# Neural-network predictions for known or invented materials

compound; symmetry; theory; remark; result
La2CuNaSe5; Pnma, no. 62; ML-HSE06; -; predicted band gap 0.32 eV
a-Ta0.79Sr0.18Hf0.03O2.215; -; ML-r2SCAN; a learned potential made the glass; static dielectric constant 17.6